- Be15TlSn16P32 (P-4): ML-DFT-r2SCAN bulk modulus 78 GPa
- Ga15NiSi16O48 (P31m, #157), H interstitial: ML-r2SCAN with HSE06 band edges (remark: further charges may be stable) transition level above valence band (+1/0) 1.92 eV
- PaAgGeS4 (P-1, #2): ML-DFT-r2SCAN predicted band gap 1.02 eV
- TeAu2Sn4 (R-3m, #166): ML-DFT-r2SCAN bulk modulus 62 GPa
- CdS0.625Te0.375/MgTe on CdS0.625Te0.375(001): ML-HSE06 with spin–orbit coupling (remark: this method failed a lab check) hole barrier from the first layer into the second 0.07 eV
- BaAu2GeSe3S (P1): ML-r2SCAN+rVV10 hole mass 0.45 m_e
- Ge0.4375Si0.5625/In0.3125Al0.3125Ga0.375P0.875Sb0.125, coherently strained to (001)-oriented Si0.5Ge0.5: ML-HSE06 with spin–orbit coupling (remark: this method failed a lab check) hole barrier from the first layer into the second 0.21 eV
- AuSm3O6 (P-1, #2): ML-DD-RSH-CAM with spin-orbit coupling (remark: 4f levels left out) predicted band gap 4.50 eV